Estimates for ideal, clean interfaces

surrogate r2SCAN+rVV10 predicts that Au(111) on V2O5(001) (shcherbinaite structure) (remark: this method failed a lab check: a work of adhesion's change between two substrates) has an ideal work of separation (W_sep) of 0.51 J m⁻². surrogate r2SCAN+rVV10 predicts that the tetragonal Gd2BiO2(001)/cubic TbZn(110) interface has a separation work of 2.13 J m⁻². surrogate r2SCAN+rVV10 predicts that I-42d ZnSnP2(110) on F-43m CdS(110) has a separation work of 1.42 J m⁻². surrogate r2SCAN+rVV10 gives the cubic LaPt2(100)/orthorhombic ScGe2(001) interface a separation work of 2.4 J m⁻². surrogate r2SCAN+rVV10 predicts that the hexagonal Re(0001)/monoclinic Nb2Se(100) interface has a separation work of 2.98 J m⁻². surrogate r2SCAN+rVV10 gives Pmmn Cu3Sn(021) on Pm-3m TmIn3(111) a separation work of 1.83 J m⁻². surrogate r2SCAN+rVV10 predicts that the cubic V3Sb(110)/cubic BeTe(110) interface (remark: this method failed a lab check: work of separation) has a separation work of 2.91 J m⁻². surrogate r2SCAN+rVV10 gives the cubic TiN(100)/orthorhombic SiSe2(010) interface (remark: this method failed a lab check: work of separation) a separation work of 0.49 J m⁻². surrogate r2SCAN+rVV10 gives a Co(0001)/Ti-terminated TiB2(0001) stack (remark: this method has passed no lab check, and failed one on pairs that react) an ideal work of separation (W_sep) of 5.27 J m⁻². surrogate r2SCAN+rVV10 gives the orthorhombic Nb2B3(111)/cubic Ta(100) interface a separation work of 4.29 J m⁻². surrogate r2SCAN+rVV10 gives the tetragonal SrWO4(101)/rhombohedral GaGeTe(0001) interface a separation work of 0.3 J m⁻². surrogate r2SCAN+rVV10 predicts that the hexagonal Tc(0001)/cubic Co2FeAl(100) interface has a separation work of 4.62 J m⁻².